Estimates, from a fitted model

For each compound: ML-estimated elastic stiffness constant C12 [GPa]; ML-estimated characteristic Debye temperature [K]; ML-estimated Young modulus [GPa]; ML-estimated modulus of rigidity [GPa]
Ca4Si3Sr2: 20.4 324 58 24
Ti1.01Ni0.99: 137 304 90 33
Ta0.39Mo0.61: 163 369 277 100
W0.3Mo0.7C1.007: 228 736 598 270
Mg5Sb3: 36.4 238 41.8 16
TiSi0.1576B1.8124: 85 1092 508 220
I11Na3Sn2: 8.3 110 12.8 5.0
B0.78Ru0.22: 172 779 421 180
CGeHg2MnNi: 70 212 88 33
Mo0.98Re0.02: 164 451 327 130
F6Se: 3.35 152 10.6 4.3
SmCo10Se2 (space group I4/mmm): 100 335 154 56
Ca3Cl8I6Tc2: 9.9 149 20.3 7.8
F4NaTm: 44.0 358 83 33
NbAg2: 108 284 150 54
AsAuPt5 (space group #123): 225 203 134 48